Predictions of a model fitted to DFT for materials that may not exist (not calculations):

ML-r²SCAN+rVV10 predicts that MgSnTe2 [P3m1, No. 156] has a hole mass of 0.61 m_0.